ML-r²SCAN predicts that VZrB2 (Amm2) has an intrinsic resistivity at 300 K of 24 micro-ohm cm.